Estimates for ideal, clean interfaces

| formula | method | remark | work of separation [J/m²] |
|---|---|---|---|
| SnSe(100) (Pnma) deposited on cubic BaF₂(110) | estimated r2SCAN+rVV10 | - | 0.29 |
| delafossite PtCoO₂(01-12) deposited on rhombohedral KSmS₂(10-11) | estimated r2SCAN+rVV10 | this method failed a lab check: work of separation | 0.8 |
| cubic K₂Pt(110) deposited on cubic BaF₂(110) | estimated r2SCAN+rVV10 | - | 0.52 |
| Be(0001) bonded to B-terminated aluminium diboride-type TiB₂(0001) | estimated r2SCAN+rVV10 | this method has passed no lab check, and failed one on pairs that react | 3.98 |
| P4/mmm TiAl(101) on I4/mcm Ta5Si3(110) | estimated r2SCAN+rVV10 | - | 3.92 |
| P63/mmc Ti(10-10) on P42/mnm RuO2(110) | estimated r2SCAN+rVV10 | - | 7.05 |
| rhombohedral Sb₂Te₂Se(0001) deposited on ε-GaSe(0001) | estimated r2SCAN+rVV10 | - | 0.21 |
| body-centered cubic Nb(100) deposited on tetragonal MnPd(001) | estimated r2SCAN+rVV10 | - | 4.06 |
| Cmcm ScGe(111) on Pm-3m YAg(100) | estimated r2SCAN+rVV10 | - | 2.11 |
| hexagonal WN(10-10) deposited on 1T-PtTe₂(0001) | estimated r2SCAN+rVV10 | - | 0.55 |
| hexagonal Mg(0001) deposited on rhombohedral Pt₂Te₃(0001) | estimated r2SCAN+rVV10 | - | 0.73 |
| cubic Ir(110) deposited on tetragonal TiAl(101) | estimated r2SCAN+rVV10 | - | 5.6 |
| Im-3m Ta(100) on Pnma TiSi(001) | estimated r2SCAN+rVV10 | - | 3.98 |
| Pb(111) on W2C(111) (ζ-Fe2N structure) | estimated r2SCAN+rVV10 | this method has passed no lab check, and failed one on pairs that react | 2.03 |
| Pm-3m SmRh(110) on Pm-3m ScPt3(111) | estimated r2SCAN+rVV10 | - | 3.33 |
| trigonal Sc₂C(01-11) deposited on AlB2-type YbSi₂(11-20) | estimated r2SCAN+rVV10 | - | 1.79 |
| TiAl3-type NbGa₃(101) deposited on orthorhombic FeP₂(010) | estimated r2SCAN+rVV10 | this method failed a lab check: work of separation | 3.21 |
| CsCl-type TiRe(100) deposited on orthorhombic PtGeSe(010) | estimated r2SCAN+rVV10 | this method failed a lab check: work of separation | 2.95 |
| Ca(111) bonded to rhombohedral trifluoride-type AlF₃(10−10) | estimated r2SCAN+rVV10 | this method failed a lab check: a work of adhesion's change between two substrates | 1.76 |
| rhombohedral AlF₃(10-14) deposited on cubic SiC₂N₄(110) | estimated r2SCAN+rVV10 | - | 0.82 |
| orthorhombic BaPd(010) deposited on cubic LaPd₃(110) | estimated r2SCAN+rVV10 | - | 1.85 |
| Ag(001) bonded to In₂O₃(110) (bixbyite type) | estimated r2SCAN+rVV10 | this method failed a lab check: a work of adhesion's change between two substrates | 1.27 |
| tetragonal Li₂CN₂(101) deposited on rhombohedral Fe₂O₃(10-11) | estimated r2SCAN+rVV10 | - | 1.11 |
| hexagonal TaSi₂(10-11) deposited on hexagonal ZrB₂(10-11) | estimated r2SCAN+rVV10 | - | 3.21 |